| compound | space group | theory | elastic constant (C33) [GPa] |
|---|---|---|---|
| Ru3IrY4 | I4/mmm | ML-DFT (r2SCAN) | 217 |
| C2H2AgFN2S2 | P2_12_12_1, #19 | ML-r²SCAN+rVV10 | 30 |
| Nb2SiPb6C3O14F6 | P-1 | ML-DFT (r2SCAN) | 78 |
| CsTmCdSe3 | Cmc2_1, #36 | ML-r²SCAN+rVV10 | 72 |
| K5Be3Ga6TeSe14 | I-42m, #121 | ML-DFT (r2SCAN) | 58 |
| Ti3La7 | C2/m | ML-DFT (r2SCAN) | 55 |
| Ba5RhAu | C2/c, #15 | ML-DFT (r2SCAN) | 22 |
| HfGeZn2 | Cmcm | ML-DFT (r2SCAN) | 192 |
| BaAlGe | C2/m, #12 | ML-DFT (r2SCAN) | 80 |
| LiCu31Rh31W | P-3, #147 | ML-DFT (r2SCAN) | 319 |
| TlNi(NbO4)2 | P-1, #2 | ML-r²SCAN+U | 169 |
| Ga3La2Rh2 | C2/m, #12 | ML-DFT (r2SCAN) | 134 |
| SrCu2Te3Ir2Se7 | Pm, #6 | ML-r²SCAN+rVV10 | 100 |
| SiZn9Ga2 | I4_1/amd, #141 | ML-DFT (r2SCAN) | 125 |
| ordered Y2BiTe0.5Se0.5 | P2/m, #10 | ML-r²SCAN+rVV10 | 100 |
| Ta4WS8 | R3m, #160 | ML-DFT (r2SCAN) | 147 |
| CaSn2WO8 | C2/m, #12 | ML-DFT (r2SCAN) | 286 |
| Ni4Ir3Zn | C2/m, #12 | ML-DFT (r2SCAN) | 405 |
| Mg2Co4NiSn2Rh | P-42m, #111 | ML-DFT (r2SCAN) | 180 |
| Sc4GaSbAs2 | P2/m, #10 | ML-r²SCAN+rVV10 | 124 |
| Zn2Si | Pnma, #62 | ML-DFT (r2SCAN) | 122 |
| CaFe | R-3m, #166 | ML-r²SCAN+rVV10 | 50 |
| CuZnGaSe3 | Cm, #8 | ML-DFT (r2SCAN) | 107 |
| Ba2Lu3PN10 | Cc | ML-DFT (r2SCAN) | 181 |
| Sr2SnTe3F2 | Pnma, #62 | ML-DFT (r2SCAN) | 63 |
| YWAsO | P4/nmm, #129 | ML-DFT (r2SCAN) | 171 |
| Sr2ZnAsP | Cmc2_1, #36 | ML-DFT (r2SCAN) | 65 |
| NiSc2Zn2 | I4/mmm, #139 | ML-DFT (r2SCAN) | 127 |
| CrCo6Al5 | Cmmm, #65 | ML-DFT (r2SCAN) | 300 |
| Sc2Ni3P4 | R3, #146 | ML-DFT (r2SCAN) | 246 |
| Lu5Mo2O12 | Pmn2_1, #31 | ML-r²SCAN+U | 273 |
| RbLiZn2S3 | P4_2/mnm, #136 | ML-DFT (r2SCAN) | 71 |